largely disordered AlAu/amorphous Al2O3 stack, with 2 interfacial O atoms per nm² | ML-DFT (r2SCAN) (remark: a learned potential made the glass; this method failed a lab check) | effective work function: 4.03 eV